1. Sb4TeSe2(10-11) slab in R-3m: ML-r²SCAN+D4 E_surf 0.43 J/m^2
2. CuS2Br6(001) slab in P-1: ML-r²SCAN+rVV10 E_surf 0.15 J/m^2